Estimates for ideal, clean interfaces

monoclinic HgCdO2(11-1)/rhombohedral bismuth triiodide (01-12) | ML-estimated r2SCAN+rVV10 | work of separation: 0.5 J/m2
cobalt aluminide (110)/dimolybdenum carbide (101) | ML-estimated r2SCAN+rVV10 (remark: this method has passed no lab check, and failed one on pairs that react) | work of separation: 3.7 J/m2
tetragonal CoPt(100)/hexagonal tungsten diboride (0001) | ML-estimated r2SCAN+rVV10 | work of separation: 5.7 J/m2
rhombohedral RbSmS2(10-14)/tetragonal CuBSe2(110) | ML-estimated r2SCAN+rVV10 | work of separation: 0.4 J/m2
Pm-3m ZrRu(100) on Fd-3m ScNi2(100) | ML-estimated r2SCAN+rVV10 | work of separation: 4 J/m2
tetragonal Hf3Si2(110)/monoclinic niobium triselenide (001) | ML-estimated r2SCAN+rVV10 | work of separation: 4.1 J/m2
cubic TiW(110) [bcc (110)]/hexagonal beryllium(0001) | ML-estimated r2SCAN+rVV10 | work of separation: 4.1 J/m2
cubic Mg3NF3(100)/cubic copper(I) iodide (100) | ML-estimated r2SCAN+rVV10 | work of separation: 0.8 J/m2
cubic HoHg(110)/cubic YZn(110) | ML-estimated r2SCAN+rVV10 | work of separation: 2.4 J/m2
tantalum nitride (11-20) [P-6m2]/tetragonal Ti3Ge(110) | ML-estimated r2SCAN+rVV10 | work of separation: 4.1 J/m2
hexagonal ruthenium(10-11)/tetragonal pentamolybdenum trisilicide (100) | ML-estimated r2SCAN+rVV10 | work of separation: 5.2 J/m2
Fm-3m Co2MnSi(111) on Pm-3n V3Si(100) | ML-estimated r2SCAN+rVV10 | work of separation: 4.9 J/m2
cubic MgAu(110)/orthorhombic YCuS2(100) | ML-estimated r2SCAN+rVV10 (remark: this method failed a lab check: work of separation) | work of separation: 0.8 J/m2
Fm-3m TaN(100) on P-6m2 NbN(10-10) | ML-estimated r2SCAN+rVV10 | work of separation: 2.7 J/m2
hexagonal lanthanum fluoride selenide (10-10)/orthorhombic cesium lead bromide (010) | ML-estimated r2SCAN+rVV10 | work of separation: 0.5 J/m2
Pm-3m VTc(100) on P3221 SiO2(10-11) | ML-estimated r2SCAN+rVV10 (remark: this method failed a lab check: work of separation) | work of separation: 3 J/m2